We used a machine-learned model to estimate what the named method would give for every value below; these are not calculations or measurements. Some random noise has been added.

The estimated HSE06 functional places the defect-pair binding energy (all species neutral, positive for attraction) for Al occupying one Mg site and one O atom in an interstitial position on neighbouring sites in rock-salt MgO at 4.2 eV.
For the nearest-neighbour configuration of an extra Sc atom between lattice sites and a single Cl atom replacing N in BN (P63/mmc), the neutral complex binding energy expected from estimated HSE06 is 2.3 eV.
The estimated HSE06 result for the pairing energy (isolated neutral defects minus neutral pair, positive if bound) of P at a site normally held by Si with a single Mo interstitial as its nearest neighbour in ZrSiO4 (I41/amd) is 0.73 eV.
For the binding energy (drop in energy from two distant neutral defects to one neutral pair) for an extra S atom between lattice sites next to an extra Mo atom between lattice sites in TiO2 (P42/mnm), the estimated HSE06 value is 2.0 eV.
For reference, the estimated HSE06 defect-pair binding energy (all species neutral, positive for attraction) for fluorite CeO2 with Pd at a site normally held by Ce sitting right next to a single As atom replacing O is 4.10 eV.
For a system consisting of a pair of adjacent defects in TiO2 (I41/amd) comprising substitutional Hf on the Ti site and an interstitial F atom (remark: all defects neutral), the estimated HSE06 pair binding energy is about 2.0 eV.
For θ-Al2O3 with the Si-on-Al substitution sitting right next to Cl at a site normally held by O (remark: all defects neutral), the binding energy at the estimated HSE06 level of theory is about -0.2 eV.
Q: What is the estimated HSE06 binding energy (energy released when two neutral defects form a neutral pair) for Bi on the C sublattice adjacent to one Bi atom in place of a host C atom in 3C-SiC? A: -0.1 eV.
Based on estimated HSE06, the association energy (energy released on pairing, with all species neutral) for C occupying one O site next to one F atom in place of a host O atom in cuprite Cu2O is estimated at 2.3 eV.
Our estimated HSE06 estimate of the pair binding energy (neutral charge states, negative if unbound) for the nearest-neighbour configuration of one C atom in an interstitial position and an interstitial N atom in fluorite CaF2 is 5.3 eV.
Here the neutral complex binding energy for monolayer MoSe2 with a vacancy on the Mo sublattice sitting right next to B on the Mo sublattice is given by estimated HSE06 as 1.5 eV.
Here the binding energy (cost of moving the two defects far apart, all species neutral) for the Li_La substitutional defect directly beside one Bi atom in place of a host O atom in hexagonal La2O3 is given by estimated HSE06 as 3.2 eV.
The estimated HSE06 functional places the defect-pair binding energy for fluorite CeO2 with Hf at an interstitial site sitting right next to the P_Ce substitutional defect (remark: all defects neutral) at 3.29 eV.
Within the estimated HSE06 approximation, the pair binding energy (energy of the isolated neutral defects minus that of the neutral pair) for O at an interstitial site as a nearest neighbour of substitutional Ag on the Ga site in Ga2O3 takes the value 0.01 eV.
